At the ML-r2SCAN+rVV10 level, an InS(010)/Ge(111) stack (remark: this method failed a lab check) shows a work of separation of 1.48 J/m².

At the ML-r2SCAN+rVV10 level, a HfC(100)/WC(10-10) stack (remark: this method failed a lab check) shows a work of separation of 2.74 J/m².